Estimates, from a fitted model

Columns: ML-estimated c-axis length [ångströms]; ML-estimated shear modulus [gigapascals]
Li0.96Na0.04NiO2 (R-3m) | 17.46 49.5
hexagonal TiSn (P63/mmc) | 5.87 52
YH5PNO5 (P43212) | 8.35 24.6
tetragonal Ho2FeMn4Si2 (I4/mmm) | 8.62 63
rhombohedral Ni3Si0.47In1.53S2 (R-3m) | 13.05 39.3
rhombohedral Nb0.66Ta0.34S2 (R3m) | 18.24 32.4
trigonal RbNa2GdV2O8 (P-3m1) | 6.82 27.5
tetragonal Ca2CuFeO3Se0.01S0.99 (P4/nmm) | 15.11 49.2
trigonal Tb4Mn2As5 (P-3m1) | 7.68 43.8
tetragonal Ti0.3416Fe0.5124Zr0.202Al0.944 (P4/mmm) | 6.00 77
hexagonal MnNiP (P-62m) | 3.425 77
tetragonal PrCo1.58Pd0.2As2 (I4/mmm) | 10.35 52
Rh3N (R-3c) | 7.80 105
Nb2TiC (P63/mmc) | 10.45 85
hexagonal BaIn0.2O3Rh0.8 (P63/mmc) | 17.14 44.5
tetragonal Co2.1Al0.052Zn0.988Ge0.48Si0.48Se4 (I-4) | 9.35 25.7
InBaAsO (P4/nmm) | 11.42 29.8
trigonal RbV2Cu5BrO10 (P-3) | 7.01 26.8
RbSr2Ta3O10 (P4/mmm) | 16.11 65
hexagonal La3CuGaS7 (P63) | 5.76 30.7
rhombohedral KTaCl6 (potassium hexachlorotantalate(V)) (R-3) | 15.61 5.5
MnRh0.93V0.07Ge (P63/mmc) | 5.34 55
tetragonal CsAgBr3 (I4/mmm) | 11.54 7.6